Estimates, from a fitted model

Each compound, then its ML-estimated Debye temperature [K]
Mo₅Si₁.₃P₁.₇ | 417
ZnZrNi2Sb2 | 310
YbS2P2 | 275
LiNi₂As₂ | 274
Re₀.₂₇Cl₀.₇₃ | 145
ordered In₀.₇₅Al₀.₂₅ | 146
ZnPt₃N | 214
O₂As₃ | 231
MoV | 404
ScAsRu (#189) | 378
Fe(BiS₂)₂ | 209
Fe₅GeN₂ | 435
CsAl0.985Ga0.015Si | 240
AsMgZn (P4/nmm) | 297
Er₅Co₂In₄ | 242
In0.7Al0.3As | 273
Mn₂NbSn | 334
CaZn₄P₁₂ | 407
PtNb₂ | 319
TaTe₅S | 149
Ti₁₁Si₆Ge₂C₃ | 625
Hf₂Cu₂Pb | 240
CuIr₂Te₃.₉S₀.₁ | 160
Na(NiSe)2 | 226
As₁₅Ga₄ | 276
LuZn₄Cd | 285
Nb20.34V0.06Co5.7Ge3.9 | 393
SbGeRu | 353
EuPtPb3 | 138
Zr3Cu2Cl | 287
PbTe₀.₂Sb₀.₈ | 156
CuH₂ | 412